Formula; Theory; Remark; Estimated band gap (tail states excluded) [eV]
amorphous As₂₂Ge₉Se₆₉; ML-HSE; a learned potential made the glass; 2.30
amorphous As₂₆Ga₇Sb₂₄S₄₃; ML-r2SCAN+D3; a learned potential made the glass; 1.47